# Surrogate-model predictions (not first-principles results)

[ML-r2SCAN+U] Ba2Fe2S5 [Ima2], at 300 kelvin: Γ_4ph as a percentage of Γ_total for heat-carrying phonons = 11.3
[ML-r2SCAN+rVV10] LiBa2AlO4 [P21/m], at 300 kelvin: Γ_4ph as a percentage of Γ_total for heat-carrying phonons = 15.0
[ML-r2SCAN+U+rVV10] W2O5 (tungsten(V) oxide) [Pmmn], at 300 kelvin: Γ_4ph as a percentage of Γ_total for heat-carrying phonons = 6.7
[ML-r2SCAN+rVV10] As2S5 (diarsenic pentasulfide) [C2/c], at 300 kelvin: Γ_4ph as a percentage of Γ_total for heat-carrying phonons = 19.8
[ML-r2SCAN] C17H9ClN2O2 [P-1], at 300 kelvin: Γ_4ph as a percentage of Γ_total for heat-carrying phonons = 20.0
[ML-r2SCAN+rVV10] ordered Ca0.5Sr0.5S [P4/nmm], at 300 kelvin: Γ_4ph as a percentage of Γ_total for heat-carrying phonons = 8.8
[ML-r2SCAN+rVV10] BaSrMgP2 [Cmc21], at 300 kelvin: Γ_4ph as a percentage of Γ_total for heat-carrying phonons = 4.78
[ML-r2SCAN] InGaO3 [R-3], at 300 kelvin: Γ_4ph as a percentage of Γ_total for heat-carrying phonons = 4.09
[ML-r2SCAN] MnF3 [P321], at 300 K: Γ_4ph as a percentage of Γ_total for heat-carrying phonons = 10.2
[ML-r2SCAN] ReSeS (rhenium selenide sulfide) [P-1], at 300 kelvin: Γ_4ph as a percentage of Γ_total for heat-carrying phonons = 2.36
[ML-r2SCAN] RbGeIO6 [P6322], at 300 K: Γ_4ph as a percentage of Γ_total for heat-carrying phonons = 8.2
[ML-r2SCAN] CaDyO3 [R3], at 300 kelvin: Γ_4ph as a percentage of Γ_total for heat-carrying phonons = 3.80
[ML-r2SCAN] MgTi3V2Zn2O14 [C2/m], at 300 kelvin: Γ_4ph as a percentage of Γ_total for heat-carrying phonons = 15.5
[ML-r2SCAN] YSbO4 [Cmmm], at 300 K: Γ_4ph as a percentage of Γ_total for heat-carrying phonons = 5.18
[ML-r2SCAN+U] Ba2VO(PO4)2 [C2/c], at 300 kelvin: Γ_4ph as a percentage of Γ_total for heat-carrying phonons = 22.5
[ML-r2SCAN] Zn6Pb9Se8O16 [R-3m], at 300 kelvin: Γ_4ph as a percentage of Γ_total for heat-carrying phonons = 13.6